Ti2Pd on AlGaAs2(110)
functional: ML-r2SCAN meta-GGA
interfacial energy σ: 0.43 J m⁻²